Q: What does ML-DFT (r2SCAN) give for LaS on Si(001), with segregated Bi?
A: The energy per unit interface area is 0.94 J m-2.